Q: What does ML-r2SCAN+rVV10 give for tetragonal V₈N(210) covered by hexagonal WC(10-11), fit 4 (remark: this method failed a lab check)?
A: The interfacial work of separation is 5.9 J m⁻².

Task: estimate the ML-r2SCAN with HSE06 band edges result for a carbon atom occupying an antimony lattice site in lapieite (CuNiSbS₃) (remark: further charges may be stable).
Answer: trap level E_t − E_v (-/0) 0.3 eV

Q: What does ML-r2SCAN give for a Mg₃Sc₂Pd₂Pt₂(10-11) slab (space group R-3, no. 148)?
A: The work function Φ is 3.6 eV.

Task: estimate the ML model of a dielectric-dependent hybrid + SOC result for PbSnO3/LaInO3 on LaInO3(001) (remark: this method failed a lab check).
Answer: conduction band offset (LaInO₃ relative to PbSnO₃) 1.4 eV